{"compound": "TaAlNiIr3", "space_group": "#166", "method": "ML-r2SCAN", "plasma frequency [eV]": 3.54}
{"compound": "K2Ca3I4Cl4", "space_group": "#47", "method": "ML-r2SCAN+rVV10", "energy of formation [eV per atom]": -2.24}
{"compound": "CaCdF4", "space_group": "#36", "system": "F_i diffusion, ion charge: -1, path: the easiest", "method": "ML-HSE06 on a learned potential's paths", "migration barrier [eV]": 0.31}
{"compound": "CaMnAlO4", "space_group": "#7", "system": "interstitial Mn, in the growth that favours it most", "method": "ML-r2SCAN with HSE06 band edges", "remark": "further charges may be stable", "formation energy with Fermi level in mid gap [eV]": 3.07}
{"compound": "Li2Mn2GeO5", "space_group": "#36", "method": "ML-r2SCAN+U", "remark": "without LO-TO splitting", "top optical phonon [cm⁻¹]": 758}
{"compound": "Ba2Nb11Ni2Sn10Pd2W", "space_group": "#123", "method": "ML-r2SCAN", "estimated band gap [eV]": 0.00}
{"compound": "Cs2Na2Al3Br3F18", "space_group": "#9", "method": "ML-r2SCAN", "mean electron mass [electron masses]": 17.3}
{"compound": "amorphous La71Al29 oxide", "method": "ML-r2SCAN", "remark": "a learned potential made the glass", "static dielectric constant": 21.5}
{"compound": "Hf6Nb7C12", "space_group": "#148", "method": "ML-r2SCAN", "resistivity at 300 K [μΩ cm]": 43.5}
{"compound": "La4CrNi2Ir", "space_group": "#164", "method": "ML-r2SCAN", "energy of formation [eV per atom]": -0.25}
{"compound": "GaAsSb (Sb content 25%)/InAlP (In content 75%) interface, pseudomorphic on In0.25Al0.75As(001)", "method": "ML-HSE06 + SOC", "remark": "this method failed a lab check", "electron barrier from the first layer into the second [eV]": 0.28}
{"compound": "C12H12N10PdTe4S2", "space_group": "P-1", "method": "ML-r2SCAN+rVV10", "hole mass [m_e]": 3.6}
{"compound": "ZrCu5 in contact with AlGaN2(10-10)", "method": "ML-r2SCAN with HSE06 band edges", "remark": "this method failed a lab check", "electron barrier [eV]": 1.52}
{"compound": "La2VBi5O13(1 0 0) surface", "space_group": "#67", "method": "ML-r2SCAN+U", "ionization potential [eV]": 5.94}
{"compound": "IrAsS", "space_group": "#198", "method": "ML-r2SCAN, without spin-orbit coupling, over all directions", "mean electron mass [electron masses]": 0.76}
{"compound": "amorphous Si75Sr18P7 oxide", "method": "ML-r2SCAN with HSE06's shift", "remark": "a learned potential made the glass; this method failed a lab check", "estimated Tauc gap [eV]": 6.78}
{"compound": "CaHfO3/PbSn0.25Ti0.75O3 interface, pseudomorphic on KTaO3(001)", "method": "an ML model of a dielectric-dependent hybrid + SOC", "remark": "this method failed a lab check", "hole barrier from the first layer into the second [eV]": -1.36}
{"compound": "Pu2SeCl2", "space_group": "R-3m", "method": "ML-HSE06", "estimated band gap [eV]": 0.00}
{"compound": "cubic Rb2Se(111)/hexagonal WSe2(0001) heterointerface", "method": "ML-r2SCAN+rVV10 with HSE06 band edges", "valence offset (film less substrate) [eV]": 0.72}
{"compound": "ThCu5In", "space_group": "#62", "method": "ML-r2SCAN", "energy of formation [eV per atom]": -0.21}
{"compound": "amorphous Al44Hf35Si21 oxide", "method": "ML-r2SCAN+rVV10", "remark": "a learned potential made the glass", "density [g/cm³]": 5.45}
{"compound": "Hf2Zr4Nb2Fe6Cu7", "space_group": "P-4m2", "method": "ML-r2SCAN", "shear modulus [GPa]": 52}
{"compound": "MgHfNiCu(1 1 0) surface", "space_group": "#216", "method": "ML-r2SCAN", "adsorption energy of OH by r2SCAN [eV]": -2.06}
{"compound": "non-crystalline SiAsSe (atomic ratio Si:As:Se = 18:13:69)", "method": "ML-r2SCAN+rVV10", "remark": "a learned potential made the glass", "formation energy [eV/atom]": -0.19}